Values estimated by a neural network for real and hypothetical materials (not calculations):

We ran ML-PBE0 on ScHf2NbO8 [Immm] (remark: without LO-TO splitting) and found that its highest Γ-point phonon frequency is 818 cm^-1.
When Al₂N₃Zr [R3m] is calculated with ML-r²SCAN (remark: without LO-TO splitting), the highest Γ-point phonon frequency is 738 cm^-1.
We ran ML-r²SCAN on As₂CuLa₂MnO₂ [P-4m2] (remark: without LO-TO splitting) and found that its highest Γ-point phonon frequency is 420 cm^-1.
We ran ML-r²SCAN on MoO₁₂Y₆ [R-3] (remark: without LO-TO splitting) and found that its highest Γ-point phonon frequency is 771 cm^-1.
When Mg4Ti3In2O13 [P212121] is calculated with ML-r2SCANh (remark: without LO-TO splitting), the highest Γ-point phonon frequency is 771 cm^-1.
When BaF₆NiSr [P-31c] is calculated with ML-r2SCAN+U (remark: without LO-TO splitting), the highest Γ-point phonon frequency is 452 cm^-1.
When Os₉Sb₂₅TaYb₂ [C2/m] is calculated with ML-r²SCAN (remark: without LO-TO splitting), the highest Γ-point phonon frequency is 241 cm^-1.
When MnGeC2 [Pna21] is calculated with ML-r²SCAN (remark: without LO-TO splitting), the highest Γ-point phonon frequency is 1006 cm^-1.
When La₂N₂Te₂Zr [I4/mmm] is calculated with ML-r²SCAN (remark: without LO-TO splitting), the highest Γ-point phonon frequency is 495 cm^-1.
We ran ML-r²SCAN on Ag₄P₁₀Pd [R3m] (remark: without LO-TO splitting) and found that its highest Γ-point phonon frequency is 501 cm^-1.
We ran ML-r²SCAN on B₆O₁₅Tl₄ [R3] (remark: without LO-TO splitting) and found that its highest Γ-point phonon frequency is 1346 cm^-1.
We ran ML-r²SCAN on Ag₅Cu₂ [C2/m] (remark: without LO-TO splitting) and found that its highest Γ-point phonon frequency is 196 cm^-1.
We ran ML-r²SCAN on BaO₈Si₂Sr₃ [P-1] (remark: without LO-TO splitting) and found that its highest Γ-point phonon frequency is 971 cm^-1.
When GaLaRu [P4/nmm] is calculated with ML-r²SCAN (remark: without LO-TO splitting), the highest Γ-point phonon frequency is 214 cm^-1.
We ran ML-r²SCAN on AgAsO₈P₂ [C2/m] (remark: without LO-TO splitting) and found that its highest Γ-point phonon frequency is 1263 cm^-1.
We ran ML-r²SCAN on F₁₂N₃O₂Sb [I4cm] (remark: without LO-TO splitting) and found that its highest Γ-point phonon frequency is 2088 cm^-1.
We ran ML-r²SCAN on In₂Mg₄O₈ [Cm] (remark: without LO-TO splitting) and found that its highest Γ-point phonon frequency is 703 cm^-1.
We ran ML-r²SCAN on CuGeO₃ (copper germanate) [R-3] (remark: without LO-TO splitting) and found that its highest Γ-point phonon frequency is 877 cm^-1.
We ran ML-r2SCAN+U on CrLiO₈P₂ [P2₁/m] (remark: without LO-TO splitting) and found that its highest Γ-point phonon frequency is 1177 cm^-1.
When TiSO4·3H2O [Cc] is calculated with ML-r2SCAN+U (remark: without LO-TO splitting), the highest Γ-point phonon frequency is 3587 cm^-1.
When H₂K₂Po [C2/c] is calculated with ML-r²SCAN (remark: without LO-TO splitting), the highest Γ-point phonon frequency is 2123 cm^-1.
We ran ML-r2SCAN+U on CuMgZnF6 [C2/c] (remark: without LO-TO splitting) and found that its highest Γ-point phonon frequency is 545 cm^-1.
We ran ML-r²SCAN on Ca₂OSb₂Sc₂ [I4/mmm] (remark: without LO-TO splitting) and found that its highest Γ-point phonon frequency is 379 cm^-1.
We ran ML-r²SCAN on K₂Sr₇Te₈ [P-3m1] (remark: without LO-TO splitting) and found that its highest Γ-point phonon frequency is 156 cm^-1.
We ran ML-r²SCAN on layered perovskite strontium pyroniobate [Cmc2₁] (remark: without LO-TO splitting) and found that its highest Γ-point phonon frequency is 867 cm^-1.
We ran ML-r2SCAN+rVV10 on C10H8GeO6 [C2/c] (remark: without LO-TO splitting) and found that its highest Γ-point phonon frequency is 3326 cm^-1.
When At₂Br₄PaRb [C2/m] is calculated with ML-r2SCAN+rVV10 (remark: without LO-TO splitting), the highest Γ-point phonon frequency is 201 cm^-1.
We ran ML-r²SCAN on AgFe₃N [P4/nmm] (remark: without LO-TO splitting) and found that its highest Γ-point phonon frequency is 665 cm^-1.
When Rb₂S₄Te [P2₁/c] is calculated with ML-r2SCAN+rVV10 (remark: without LO-TO splitting), the highest Γ-point phonon frequency is 447 cm^-1.
When Ge6AsH3 [Cmc21] is calculated with ML-HSEsol (remark: without LO-TO splitting), the highest Γ-point phonon frequency is 1978 cm^-1.
We ran ML-r2SCAN+rVV10 on AgAl₂CdSe₆Y [R-3m] (remark: without LO-TO splitting) and found that its highest Γ-point phonon frequency is 406 cm^-1.
When Cd₈SeTe₇ [Aem2] is calculated with ML-r2SCAN+rVV10 (remark: without LO-TO splitting), the highest Γ-point phonon frequency is 174 cm^-1.